Q: What does ML-HSE06+SOC give for an InP$_{0.5}$As$_{0.5}$/Hg$_{0.4375}$Cd$_{0.0625}$Mg$_{0.5}$S$_{0.4375}$Te$_{0.5625}$ heterostructure on InAs(001) (remark: this method failed a lab check)?
A: The conduction-band offset (Hg$_{0.4375}$Cd$_{0.0625}$Mg$_{0.5}$S$_{0.4375}$Te$_{0.5625}$ minus InAs$_{0.5}$P$_{0.5}$) is 0.32 eV.